# Properties predicted by machine learning for real and hypothetical materials

ML-r2SCAN+rVV10 run on neodymium iron arsenide Nd3FeAs5 (No. 193) finished: average sound speed v_avg = 2.55 km s⁻¹
ML-r2SCAN meta-GGA run on Sc8ZnRh2Pt intermetallic (No. 10) finished: DOS(EF) = 0.71 per eV per atom
ML-r2SCAN meta-GGA run on Mg2Ga5Co4 (P-1) finished: imaginary part of the dielectric function at 633 nm = 20.5
ML-r2SCAN meta-GGA run on Ca3Pt2Sn4 intermetallic (No. 12) finished: unscreened intraband plasma energy = 3.26 eV
ML-r2SCAN meta-GGA run on LaIrPt intermetallic (No. 74) finished: imaginary part of the dielectric function at 633 nm = 28.0
ML-r2SCAN meta-GGA run on Ti3Po4TeO4 (No. 129) finished: ρλ figure of merit along the worst transport axis = 406 ×10⁻¹⁶ Ω m²
ML-r2SCAN+rVV10 run on CaHo6Sn2Rh3 intermetallic (No. 63) finished: stiffness matrix element C12 = 49 GPa
ML-r2SCAN meta-GGA run on Ca3GaSi3 (Imm2) finished: stiffness matrix element C66 = 46.2 GPa
ML-r2SCAN meta-GGA run on platinum zirconium nitride PtZr2N2 (No. 164) finished: ħω_p,min = 3.30 eV
ML-r2SCAN+rVV10 run on Ba6Sr2Bi2AsRh2 (No. 189) finished: visible light transmittance of a 10 nm film = 36.2 %
ML-r2SCAN+rVV10 and r2SCAN run on KGeAs (No. 186) finished: maximum effective transverse piezoelectric coefficient e31,f = 0.159 C/m²
ML-r2SCAN meta-GGA run on Ti3B3N (No. 63) finished: ρλ figure of merit along the worst transport axis = 30.2 ×10⁻¹⁶ Ω m²
ML-r2SCAN meta-GGA run on Sb6RhF12 (No. 148) finished: largest gap in the phonon spectrum = 42 cm-1
ML-r2SCAN+rVV10 run on Mo5Si3(110) [I4/mcm]/WS2(0001) [P63/mmc] interface finished: minimum distance across the interface d_min = 2.45 Å
ML-r2SCAN+rVV10 shifted to the HSE06 gap run on sodium silver bromide Na4AgBr5 (No. 71) finished: constringence = 32.9
ML-r2SCAN + spin-orbit coupling run on Sr3CdON2 (P4/mmm) finished: conduction band spin splitting parameter αc = 0.0000 eV Å